Crystal & Symmetry & Case & Functional & Remark & Result \\
\hline
Ta$_{4}$TiGaFe$_{3}$Ru$_{3}$ & I4mm & - & ML-r²SCAN & - & free-carrier plasma frequency 2.84 eV \\
SrCaSi$_{2}$F$_{12}$ & R$\bar{3}$m & - & ML-r²SCAN & - & hole eff. mass 9.0 mₑ \\
SrCaBN$_{2}$I & R3m & (11$\bar{2}$0) surface, from the bulk band edges & ML-r²SCAN & - & VBM depth below vacuum 4.38 eV \\
amorphous Al$_{2}$O$_{3}$–B$_{2}$O$_{3}$–ZrO$_{2}$ (52.3 mol% Al$_{2}$O$_{3}$, 27.9 mol% B$_{2}$O$_{3}$, 19.8 mol% ZrO$_{2}$) & - & - & ML-r²SCAN+rVV10 & a learned potential made the glass & Young's modulus 120 GPa \\
Ga25As15Se9S6 & Pc & - & ML-r²SCANh & without LO-TO splitting & maximum zone-center phonon frequency (no LO-TO splitting) 356 1/cm \\
Pd (001) on top of rock salt-structured HfC (001) & - & - & ML-r²SCAN+rVV10 & this method failed a lab check & ideal work of separation 3.36 J/m² \\
amorphous La47Eu32Ta21 oxide & - & - & ML-r²SCAN with HSE06's shift & a learned potential made the glass; this method failed a lab check & predicted optical gap E$_{opt}$ from Tauc extrapolation 4.73 eV \\
SrMn(CO3)2 & R-3 & (10-14) surface, from the bulk band edges & ML-r²SCAN+U & - & VBM depth below vacuum 5.55 eV \\
amorphous Si$_{4}$Sb$_{57}$Te$_{22}$S$_{17}$ (at.%) & - & - & ML-r²SCAN with HSE06's shift & a learned potential made the glass; this method failed a lab check & predicted optical gap E$_{opt}$ from Tauc extrapolation 0.46 eV \\
Y4AsP2S & P2/m & (001) surface & ML-r²SCAN+D4 & - & E$_{vac}$ − E$_{F}$ 3.67 eV \\
DyCoSn$_{2}$ & P$\bar{1}$ & - & ML-PBEsol with spin–orbit coupling & - & electrical resistivity at 300 K 73 μΩ-cm \\
MoS$_{2}$ monolayer contacted by Pd (111) & - & - & ML-r²SCAN+rVV10 & - & energy per unit area to separate the interface into unrelaxed slabs 1.46 J/m² \\